Rough figures, taken from calculations and perturbed at random

With approximate r2SCAN, we obtain for vacancy-mediated F diffusion on the O sublattice in hexagonal BeO (space group P63mc, hexagonal) (wurtzite, +3 charge state) (remark: The guest and the vacancy have formal charges of one sign, so they may repel, and be kept together only by the definition) a migration energy in the (0 0 1) plane of 2.4 eV.
Calculations on diffusion of interstitial Hf in rhombohedral LiTaO3 (space group R3c, rhombohedral) (rhombohedral, +4 charge state) with approximate r2SCAN yield a migration energy in the (0 0 1) plane of 4.65 eV.